Estimates for ideal, clean interfaces

Q: What does estimated r2SCAN+rVV10 give for P21/m Ta2Se3(10-1) on R-3m Th3N4(0001) (remark: this method failed a lab check: work of separation)?
A: The work of separation is 0.8 J m-2.

Q: What does estimated r2SCAN+rVV10 give for Im-3m Ir3Ge7(110) on P-6m2 NbN(10-10)?
A: The work of separation is 1.6 J m-2.

Q: What does estimated r2SCAN+rVV10 give for F-43m GaP(100) on I-4 Cu2ZnSnSe4(100)?
A: The work of separation is 2 J m-2.

Q: What does estimated r2SCAN+rVV10 give for Pm-3m FeRh(110) on Fm-3m SrS(100) (remark: this method failed a lab check: work of separation)?
A: The work of separation is 1.4 J m-2.